Estimates for ideal, clean interfaces

1. tetragonal Nb3Si2(110) deposited on ζ-Fe2N-type W2C(101): ML-estimated r2SCAN+rVV10 work of separation W_sep 4.61 J/m^2
2. NaCl-type InTe(100) deposited on rutile-type IrO2(110): ML-estimated r2SCAN+rVV10 work of separation W_sep 1.86 J/m^2